Estimates for ideal, clean interfaces

Crystal & Method & Remark & Result \\
\hline
fcc Pd(110)/orthorhombic SrRuO$_{3}$(100) stack & ML-r²SCAN+rVV10 & - & work of separation (WoS) 2.4 J/m² \\
tetragonal Ti$_{2}$N(111)/orthorhombic PbCl$_{2}$(100) stack & ML-r²SCAN+rVV10 & this method failed a lab check: work of separation & work of separation (WoS) 1.9 J/m² \\
cubic NiAl(110)/cubic ZnAl$_{2}$O$_{4}$(110) stack & ML-r²SCAN+rVV10 & this method failed a lab check: work of separation & work of separation (WoS) 1.5 J/m² \\
Ni(001)–KTaO$_{3}$(110) (cubic perovskite structure) interface & ML-r²SCAN+rVV10 & this method failed a lab check: a work of adhesion's change between two substrates & interfacial cleavage energy 1.3 J/m² \\
orthorhombic BiTi$_{8}$O$_{7}$(010)/tetragonal RbAgO(101) stack & ML-r²SCAN+rVV10 & this method failed a lab check: work of separation & work of separation (WoS) 1.1 J/m² \\
Pd(001)–Mo$_{2}$C(110) (ζ-Fe2N structure) interface & ML-r²SCAN+rVV10 & this method has passed no lab check, and failed one on pairs that react & interfacial cleavage energy 4.2 J/m² \\
Pm-3m LuPd(100) on P-31m CdAs2O6(10-10) & ML-r²SCAN+rVV10 & this method failed a lab check: work of separation & work of separation (WoS) 5.6 J/m² \\
hexagonal Be(0001)/tetragonal BaNb$_{4}$O$_{6}$(001) stack & ML-r²SCAN+rVV10 & - & work of separation (WoS) 1.4 J/m² \\
P63/mmc Co(10-11) on P31c Si3N4(10-10) & ML-r²SCAN+rVV10 & this method failed a lab check: work of separation & work of separation (WoS) 2.7 J/m² \\
I4/mmm Th2N2Te(101) on Pnma TlAgTe(100) & ML-r²SCAN+rVV10 & - & work of separation (WoS) 0.8 J/m² \\
P21212 Pd7Se4(010) on P6/mmm NbAu2(10-10) & ML-r²SCAN+rVV10 & - & work of separation (WoS) 4.1 J/m² \\
orthorhombic Hf$_{3}$AlN(001)/TiO$_{2}$(110) [P4$_{2}$/mnm] stack & ML-r²SCAN+rVV10 & this method failed a lab check: work of separation & work of separation (WoS) 2.5 J/m² \\
RuAl(110)–MgTiO$_{3}$(10$\bar{1}$4) (ilmenite structure) interface & ML-r²SCAN+rVV10 & this method failed a lab check: a work of adhesion's change between two substrates & interfacial cleavage energy 1.4 J/m² \\
hexagonal WC(10$\bar{1}$0)/cubic BaNbO$_{3}$(110) stack & ML-r²SCAN+rVV10 & - & work of separation (WoS) 2.6 J/m² \\
CsCl-type NdHg(100)/tetragonal Tb$_{2}$O$_{2}$Te(103) stack & ML-r²SCAN+rVV10 & this method failed a lab check: work of separation & work of separation (WoS) 1.6 J/m² \\
hexagonal AlB$_{2}$(10$\bar{1}$2)/orthorhombic V$_{2}$B$_{3}$(010) stack & ML-r²SCAN+rVV10 & - & work of separation (WoS) 5 J/m² \\
tetragonal WB(001)/rhombohedral AgScO$_{2}$(01$\bar{1}$2) stack & ML-r²SCAN+rVV10 & this method failed a lab check: work of separation & work of separation (WoS) 1.9 J/m² \\
δ-NbN(100)/trigonal CaO$_{2}$H$_{2}$(0001) stack & ML-r²SCAN+rVV10 & this method failed a lab check: work of separation & work of separation (WoS) 0.7 J/m² \\
cubic PbTe(110)/rhombohedral Sr$_{3}$P$_{2}$O$_{8}$(01$\bar{1}$2) stack & ML-r²SCAN+rVV10 & - & work of separation (WoS) 0.5 J/m² \\
rhombohedral PrAlO$_{3}$(01$\bar{1}$2)/cubic AlP(100) stack & ML-r²SCAN+rVV10 & - & work of separation (WoS) 2.1 J/m² \\
orthorhombic Cd$_{2}$GeAs$_{4}$(001)/orthorhombic Ba$_{2}$ZnBi$_{2}$(010) stack & ML-r²SCAN+rVV10 & - & work of separation (WoS) 0.7 J/m² \\
orthorhombic ZnSiN$_{2}$(010)/cubic BAs(110) stack & ML-r²SCAN+rVV10 & - & work of separation (WoS) 1.9 J/m² \\
α-V$_{3}$S(101)/cubic Ir(111) stack & ML-r²SCAN+rVV10 & - & work of separation (WoS) 4.8 J/m² \\
hexagonal Nd(0001)/C15 LuIr$_{2}$(100) stack & ML-r²SCAN+rVV10 & - & work of separation (WoS) 3.4 J/m² \\